Note: every value here is a machine-learned estimate of the named method's result; none was calculated or measured. Some random noise has been added.

Here the interfacial dopant segregation energy for Se occupying one Si site at the interface between Nb3In (relaxed from COD 1538629) and Si(111) (remark: an idealized interface) is given by estimated DFT (r2SCAN) as -2.6 eV.
Applied to the IrSi/Si(110) heterointerface hosting the H_i defect (remark: an idealized interface), estimated DFT (r2SCAN) gives the bulk-to-interface transfer energy (dopant energy at the best interface site minus that in the semiconductor) as -1.09 eV.
Evaluating the bulk-to-interface segregation energy for Ru at an interstitial site sitting between the NbGe2 (CrSi2 type) film and the Si(001) surface (remark: an idealized interface) with estimated DFT (r2SCAN) gives -1.75 eV.
Estimated energy of segregation (dopant at the optimal interface site minus dopant in the semiconductor) for B at a site normally held by Si where Nb3Ge meets SiGe(110) (remark: an idealized interface) (estimated DFT (r2SCAN)): about -0.8 eV.
In this work, the segregation energy (final minus initial energy as the dopant leaves the semiconductor interior for the best interface site) for C on a host lattice site at the interface of V3Si (A15) on SiGe(110) (remark: an idealized interface) at the estimated DFT (r2SCAN) level is -0.5 eV.
The estimated DFT (r2SCAN) data give the interfacial dopant segregation energy for O at an interstitial site placed at the Y-on-Si(111) interface (remark: an idealized interface) as -1.8 eV.
Turning to an extra F atom between lattice sites at the interface that SiGe(110) forms with TaB2 (AlB2 type) (remark: an idealized interface), the estimated DFT (r2SCAN) segregation energy (best interface site versus semiconductor bulk, negative values favour pile-up) amounts to -0.80 eV.
For Zn occupying one Si site placed at the Mg-on-Si(110) interface (remark: an idealized interface), estimated DFT (r2SCAN) gives the minimum segregation energy (interface minus semiconductor interior, at the most favourable site) as about -1.38 eV.
Estimated segregation energy (dopant energy at the best interface site minus that inside the semiconductor) for the Al-on-Si substitution at an interface site in the ScNi2Ga/Si(111) stack (remark: an idealized interface) (estimated DFT (r2SCAN)): about -1.5 eV.
